Surrogate-model predictions

## orthorhombic HfO2 (Pca21), N–N defect pair (N_O–N_O)
surrogate HSE06 hybrid DFT results
remark: shallow levels aren't counted
(3+/4+) charge transition level above the VBM: 1.53 eV

## α-Al2O3, Si–W defect pair (Si_Al–W_Al)
ML-estimated HSE06 hybrid DFT results
remark: shallow levels aren't counted
(3−/2−) charge transition level above the VBM: 7.62 eV